Machine-learning estimates for real and hypothetical materials

Task: estimate the ML-DFT-r2SCAN result for La2Pd6Si in R-3m.
Answer: energy of formation -0.87 eV per atom